Estimated by a model fitted to DFT

* Ge (Fd-3m), -2 state of Sn(Ge) diffusing via V(Ge), diamond-cubic: ML-HSE06 energy barrier for diffusion (excluding formation) 1.2 eV
* monoclinic HfO2, 1NN complex of the Cu_i defect with substitutional Re on the Hf site: ML-HSE06 (remark: shallow levels aren't counted) +4/+3 ionization level above the VBM 1.87 eV